Estimates, from a fitted model

Each compound, then its ML-estimated thermal conductivity [W/(m K)]
YBPd: 17
NdOs4Bi12: 1.8
SrGa2S6Ge: 1.0
Ba2Bi2Te3O2: 0.9
Sm2Ga6Fe: 17
Ba4Ga6Si3GeO21: 2.1
PdBiTeBr2: 0.55
Fe2Ge0.8Si0.2: 8
Cd2.93In0.07As2: 1.4
C2GeSi: 140
CsLaTe2: 1.2
Ho3VTe7: 1.1
Ba2B2S5: 1.2
LaTa2Cl13: 0.71
Cs2LiSb: 0.76
Sr(LiO)2: 6.4
CrSnTe3: 1.2
In3CrSb6Al: 2.5
EuKSb: 1.5
orthorhombic Ca5B2As6 (Pbam, orthorhombic): 2.4
Cs3VSe4: 0.61
NaRhBr4: 1.1
KZr2CuF11: 1.7
Ba3SrO4: 1.6